These calculated values have been blurred a little, so none is exact

[approximate HSE06] quartz-type GeO2, nearest-neighbour pair of P substituting for Ge and substitutional N on the O site: +1/0 level relative to the VBM = 2.01 eV
[approximate HSE06] HfO2 (Pca21), Y on the Hf sublattice next to one Y atom in place of a host Hf atom (remark: the host may rearrange around Y_Hf–Y_Hf(+1)): +1/0 level, VBM-referenced = 0.34 eV
[approximate HSE06] α-Al2O3, C on Al's site next to F on O's site (remark: C_Al–F_O can rearrange into a lower defect): binding energy (positive if they attract) (Fermi level at the valence band's top) = 0.15 eV
[approximate hybrid DFT (HSE06)] garnet Y3Al5O12 (Ia-3d), vanadium diffusing interstitially, q=+2, unpaired electrons: 3: 3D migration energy barrier E_m = 0.96 eV
[approximate HSE06] HfZrO4 (Pc), La on the Hf sublattice directly beside Mg on the Hf sublattice, an ordered alloy (remark: the host may rearrange around Mg_Hf(+1); a lower state of Mg_Hf(+1) may be missing): energy lowering upon pairing, La_Hf(-1) + Mg_Hf(+1) → La_Hf–Mg_Hf(0) = 1 eV
[approximate HSE06] h-BN, B on the N sublattice in the first coordination shell of the Al_B substitutional defect (remark: Al_B–B_N(+4) may not be converged; B_N(+1) may not be converged): reaction energy gain for Al_B(0) + B_N(+1) + 3 h⁺ → Al_B–B_N(+4) = 3.55 eV
[approximate HSE06] diamond, Al replacing a C atom beside an Al_C substitution: association energy for Al_C(0) + Al_C(+1) → Al_C–Al_C(+1) = 3.35 eV
[approximate r2SCAN] zircon, ZrSiO4, +2 state of Mo_i, unpaired electrons: 2: migration barrier (along [0 0 1]) = 0.85 eV
[approximate r2SCAN] Cu2O (Pn-3m), 0 state of Sn atom at an interstitial site, cuprite (remark: The lowest form's or the saddle's largest moves, in the smaller cell and then in HSE06, add up to over 0.8 Å, so HSE06's value is less sure): rate-limiting migration barrier (in all three dimensions) = 0.64 eV
[approximate HSE06] bixbyite In2O3 (Ia-3), complex of C on the O site and a N atom occupying an O site (remark: C_O–N_O(+5) may not be converged): transition level for +5/+3 relative to the VBM = 2.35 eV
[approximate HSE06] w-AlN, Zn substituting for Al adjacent to C on the N sublattice: complex binding energy, C_N(0) + Zn_Al(-1) → C_N–Zn_Al(-1) = 1.05 eV
[approximate HSE06] hexagonal La2O3, Hf substituting for La with an extra H atom between lattice sites as its nearest neighbour (remark: a level of Hf_La–H_i(-1) may be missing): transition level above valence band (0/-1) = 4.55 eV